Machine-learning estimates, not calculations

SnSe(100) [Pnma] grown on trigonal La₂O₃(011̄1) | ML-estimated r2SCAN+rVV10 | work of separation 0.6 J/m²
InP(110) grown on LaOS(110) | ML-estimated r2SCAN+rVV10 | work of separation 0.89 J/m²
ZrSi₂(010) grown on Bi₂Te₃(0001) | ML-estimated r2SCAN+rVV10 (remark: this method failed a lab check: work of separation) | work of separation 1.36 J/m²
β-W(100) grown on YbHg(100) | ML-estimated r2SCAN+rVV10 | work of separation 3.23 J/m²
GaSb(100) grown on As₂O₅(100) | ML-estimated r2SCAN+rVV10 | work of separation 2.22 J/m²
R-3m Bi2Te2Se(0001) on P-3m1 CaZn2As2(10-11) | ML-estimated r2SCAN+rVV10 | work of separation 0.42 J/m²
P4/mmm CuAu(101) on Im-3m Li(100) | ML-estimated r2SCAN+rVV10 | work of separation 2.22 J/m²
InAs(110) grown on CuCl(110) | ML-estimated r2SCAN+rVV10 | work of separation 0.43 J/m²
F-43m TiCoSb(110) on P42/nmc HgI2(001) | ML-estimated r2SCAN+rVV10 | work of separation 1.52 J/m²
Nb₂GaC(0001) grown on TiW(100) [bcc (100)] | ML-estimated r2SCAN+rVV10 | work of separation 4.24 J/m²
P4mm PbTiO3(100) on C2/m BiS2(10-1) | ML-estimated r2SCAN+rVV10 | work of separation 0.86 J/m²
Ti₅Se₄(110) grown on Sr₂Si(100) | ML-estimated r2SCAN+rVV10 (remark: this method failed a lab check: work of separation) | work of separation 0.87 J/m²
tetragonal BaTiO₃(100) grown on LiH(100) | ML-estimated r2SCAN+rVV10 | work of separation 1.56 J/m²
Ca(100) grown on Ir(100) | ML-estimated r2SCAN+rVV10 | work of separation 3.59 J/m²
Mo₂N(001) grown on BaZnO₂(101̄2) | ML-estimated r2SCAN+rVV10 (remark: this method failed a lab check: work of separation) | work of separation 1.82 J/m²
Fm-3m ZrN(100) on P-1 HfZrO4(001) [baddeleyite (001)] | ML-estimated r2SCAN+rVV10 (remark: this method failed a lab check: work of separation) | work of separation 2.05 J/m²
I-4 Ni3P(101) on R-3m RbTbSe2(0001) | ML-estimated r2SCAN+rVV10 (remark: this method failed a lab check: work of separation) | work of separation 0.54 J/m²
WC(101̄0) grown on SnO₂(101) | ML-estimated r2SCAN+rVV10 (remark: this method failed a lab check: work of separation) | work of separation 2.15 J/m²
CuAl₂(101) grown on CaI₂(0001) | ML-estimated r2SCAN+rVV10 (remark: this method failed a lab check: work of separation) | work of separation 0.2 J/m²
Cu₂ZnSiS₄(110) grown on Cu₂MgSiS₄(110) | ML-estimated r2SCAN+rVV10 | work of separation 0.94 J/m²
Ge(111) grown on Ba₂HfS₄(001) | ML-estimated r2SCAN+rVV10 | work of separation 0.77 J/m²
PbBr₂(101) grown on NaI(110) | ML-estimated r2SCAN+rVV10 | work of separation 0.37 J/m²
Cr₃C(011) grown on CaTiO₃(100) | ML-estimated r2SCAN+rVV10 (remark: this method failed a lab check: work of separation) | work of separation 2.6 J/m²
Ce(001) on BaO-terminated BaSnO₃(001) (cubic perovskite type) | ML-estimated r2SCAN+rVV10 (remark: this method failed a lab check: a work of adhesion's change between two substrates) | work of separation 1.2 J/m²
Zr(0001) grown on V₂GaC(101̄0) | ML-estimated r2SCAN+rVV10 | work of separation 3.11 J/m²
YPt₃(100) grown on rhombohedral InSe(0001) | ML-estimated r2SCAN+rVV10 (remark: this method failed a lab check: work of separation) | work of separation 1.08 J/m²
LuPd(111) grown on Na₂Se(111) | ML-estimated r2SCAN+rVV10 (remark: this method failed a lab check: work of separation) | work of separation 1.14 J/m²
SrMg₂Sb₂(0001) grown on Te₄O₉(0001) | ML-estimated r2SCAN+rVV10 | work of separation 0.93 J/m²
TiH₂(101) grown on MgPd(100) | ML-estimated r2SCAN+rVV10 | work of separation 2.41 J/m²
MnIr(112) grown on ScS(100) | ML-estimated r2SCAN+rVV10 | work of separation 2.23 J/m²
AgMg(110) on MgSiN₂(100) (β-NaFeO2 type) | ML-estimated r2SCAN+rVV10 (remark: this method failed its lab check) | work of separation 1.68 J/m²
Pa-3 CuS2(100) on Fm-3m RbF(100) | ML-estimated r2SCAN+rVV10 (remark: this method failed a lab check: work of separation) | work of separation 0.31 J/m²